ML-DFT-r2SCAN gives glassy Ga2O3-SiO2-In2O3 (37.6 mol% Ga2O3 and 12.8 mol% In2O3, balance SiO2) (remark: a learned potential made the glass) a static relative permittivity εr of 9.
ML-DFT-r2SCAN gives glassy Sn0.92Sr0.05Al0.03OxNy (N/(N+O) = 0.06) (remark: a learned potential made the glass) a static relative permittivity εr of 15.
ML-DFT-r2SCAN predicts that glassy Ta2O5-B2O3-Bi2O3 (23 mol% B2O3 and 6 mol% Bi2O3, balance Ta2O5) (remark: a learned potential made the glass) has a static relative permittivity εr of 16.
ML-DFT-r2SCAN predicts that amorphous Si59Al41 oxynitride with 16% N (remark: a learned potential made the glass) has a static relative permittivity εr of 6.2.
ML-DFT-r2SCAN gives glassy Ge41S45Te14 (remark: a learned potential made the glass) a static relative permittivity εr of 13.
ML-DFT-r2SCAN predicts that amorphous Mg73Co23Zr4 oxide (remark: a learned potential made the glass) has a static relative permittivity εr of 12.
ML-DFT-r2SCAN gives amorphous 82SiO₂·9SrO·9TiO₂ (remark: a learned potential made the glass) a static relative permittivity εr of 5.3.
ML-DFT-r2SCAN predicts that glassy Al2O3-La2O3-HfO2 (26.1 mol% HfO2 and 22.6 mol% La2O3, balance Al2O3) (remark: a learned potential made the glass) has a static relative permittivity εr of 15.